{"formula": "SnO₂(110) covered by Y(0001)", "xc": "ML-r²SCAN+rVV10", "remark": "this method failed a lab check", "work of separation [J m-2]": 4.41}